YAl2Zn12Co (P3m1, no. 156); ML-DFT-r2SCAN; bulk over shear modulus: 2.0
BaV2Ag6O2F11 (R-3, no. 148); ML-r2SCAN+U; bulk over shear modulus: 5.1
LaZnGa4Co3Pd4 (Cmmm); ML-DFT-r2SCAN; bulk over shear modulus: 2.6
Ca2Pt3IrSi4 (P-4m2, no. 115); ML-DFT-r2SCAN; bulk over shear modulus: 2.2